Estimates, from a fitted model

# ML-estimated highest phonon frequency [cm-1]; ML-estimated volume per atom [Å³ per atom]
Sr$_{0.95}$Ca$_{0.05}$O | 323 16.9
SrOs$_{0.1}$Pt$_{0.9}$O$_3$ | 677 12.6
V₄PrCo₇O₁₉ | 876 11.5
AlKTe$_2$ | 334 32
ScLaCaO$_4$ (I4/mmm) | 669 13.9
Cs$_2$NaY$_{0.95}$Cr$_{0.05}$Cl$_6$ | 286 31
La$_2$Hf$_{0.5}$Zr$_{1.5}$O$_7$ | 769 14.2
Fe$_5$In$_4$GdCa$_2$O$_{16}$ | 692 11.8
Eu$_2$Si$_2$O$_7$ (europium disilicate) | 979 13.0
CGa$_4$ | 626 16.5
TaPSe | 413 17.9
Cd$_2$Co$_3$Na$_{29}$Cl$_7$O$_7$N$_7$ | 691 18.1